Values estimated by a neural network for possibly hypothetical materials (not first-principles results):

compound, space group, system, functional, IP [eV]
NaScCdTe3(010), "Cmcm, orthorhombic", -, ML-r2SCAN+rVV10, 3.87
GaTa3N6(111), "Ia-3, cubic", -, ML-r2SCAN, 5.74
Bi2ZnIn2S5(101), "C2221, orthorhombic", -, ML-r2SCAN, 5.15
Mg2RuO4, P4122, (110) surface, ML-r2SCAN, 4.23